Estimated by a model fitted to DFT

Within surrogate r2SCAN+rVV10, Cmcm Nb2B3(010) on I-42d AgAlS2(110) (remark: this method failed a lab check: work of separation) is found to have a work of separation of 2.18 J/m².
rhombohedral Sr₂NBr (101̄1) covered by cubic AgBr (111) was studied in surrogate r2SCAN+rVV10, where its work of separation equals 1.24 J/m².
orthorhombic Sr₃GeO (100) covered by orthorhombic ThS₂ (011) was studied in surrogate r2SCAN+rVV10, where its work of separation equals 1.11 J/m².
Within surrogate r2SCAN+rVV10, hexagonal Cr₂AlC (0001) covered by tetragonal CuAl₂ (211) is found to have a work of separation of 4.46 J/m².